The (114) surface of MnCo2AlC (P4/mmm) was studied in ML-r2SCAN meta-GGA, where its work function φ equals 4.60 eV. Within ML-r²SCAN+rVV10 with HSE06 band edges, an interstitial B atom in Te2Se (P6_3mc) (in the growth limit that most favours this defect) (remark: further charges may be stable) is found to have a ΔH_f (E_F = E_VBM + E_g/2) of 1.05 eV. the AsClF2(010) surface (Ama2) was studied in ML-r2SCAN meta-GGA, where its E_vac − E_VBM equals 8.03 eV. The (01-11) surface of Zr8Ir2N5 (P-3m1) was studied in ML-r2SCAN meta-GGA, where its work function φ equals 3.28 eV. Ta3Mn4Zn4Ga2Pt2 (Pmn2_1) was studied in ML-r2SCAN meta-GGA, where its predicted E_g equals 0.00 eV. The (010) surface of C15H9Br2NO3 (P-1) (from the bulk band edges) was studied in ML-r²SCAN+rVV10, where its E_vac − E_VBM equals 5.55 eV. Within ML-r²SCAN+rVV10, CsZn2Cl5 (P2_1/m) is found to have a static dielectric constant of 6.26. FeW on amorphous ZrO2 with 4.5 O/nm² between them was studied in ML-r2SCAN meta-GGA (remark: a learned potential made the glass), where its unrelaxed work of separation equals 3.12 J/m2. Within ML-r²SCAN+rVV10, Cu3Au(111) on a WC-terminated W2C(110) substrate (remark: this method failed a lab check) is found to have an ideal work of separation (W_sep) of 3.26 J/m2. Within ML-HSEsol, CsHf2PS10 (Pc) (remark: without LO-TO splitting) is found to have a highest Γ-point phonon frequency of 633 cm⁻¹. Within ML-r²SCAN+rVV10, the HgIn3(20-21) surface (P6_3/mmc) is found to have a work function φ of 4.07 eV. Ga17Ge32S51 glass (at.%) was studied in ML-r²SCAN with HSE06's shift (remark: a learned potential made the glass; this method failed a lab check), where its predicted optical band gap E_g from the Tauc plot equals 1.12 eV. Na2UPuS4 (P2/m) was studied in ML-r2SCAN meta-GGA, where its electrical resistivity at 300 K equals 91 μΩ-cm. A neutral Li vacancy in LiNbTl2Cd2Se7 (P1) (Li-rich) was studied in ML-r²SCAN+rVV10, where its E_f equals 2.98 eV. Sc2Mo3Ge4 (Pnma) was studied in ML-r2SCAN meta-GGA, where its bulk elastic modulus equals 164 GPa. Zn on Ag's site in AgZn2BS4 (Pmn21) was studied in ML-HSE06 hybrid DFT (remark: further charges may be stable), where its donor level (+1/0) above E_v equals 3.07 eV. the ScNb5Te6(001) surface (C2/m) was studied in ML-RPBE, where its H adsorption energy (RPBE) equals -0.21 eV. Within ML-r2SCAN meta-GGA, Li2SrSiO4 (I-42m) (remark: without LO-TO splitting) is found to have a highest Γ-point phonon frequency of 877 cm⁻¹. a C2/c Ta2O5(100)/P-3m1 CaCd2Sb2(0001) heterostructure was studied in ML-r²SCAN+rVV10 with HSE06 band edges, where its band offset VBM(film) − VBM(substrate) equals -4.66 eV. the Si0.5Ge0.4375Sn0.0625–AlAs heterointerface on Ge(001) was studied in ML-HSE06 + SOC (remark: this method failed a lab check), where its band offset CBM(second layer) − CBM(first layer) equals 0.14 eV. Within ML-r²SCAN+rVV10, amorphous Al54Lu46 oxynitride with 25% N (remark: a learned potential made the glass) is found to have a Young's modulus of 138 GPa. Zr2NiGe2Se (Pmm2) was studied in ML-r2SCAN meta-GGA, where its modulus of rigidity (G) equals 67 GPa. A neutral missing S atom in K3CeS3 (P2_13) (S-rich growth conditions) was studied in ML-r²SCAN+rVV10, where its E_f equals 4.88 eV. Within ML-r²SCAN+U and HSE06, PbCo2F6 (P-31m) is found to have a static dielectric constant of 10.8.